Rough figures, taken from calculations and perturbed at random

crystal & system & method & remark & binding energy associated with Ca_Hf(0) + Ti_Hf(0) → Ca_Hf–Ti_Hf(0) [eV] \\
\hline
monoclinic HfO2 & Ca_Hf-Ti_Hf pair & approximate HSE06 & the host may rearrange around Ca_Hf–Ti_Hf(0); the host may rearrange around Ca_Hf(0) & 0.17 \\